Formula; Space group; Functional; Effective electron mass in the c direction [m₀]
CaLiMgN3Si; C2/m, monoclinic; ML-r²SCAN+rVV10; 1.17
PtAlTaO6; P42nm; ML-r2SCAN meta-GGA; 0.80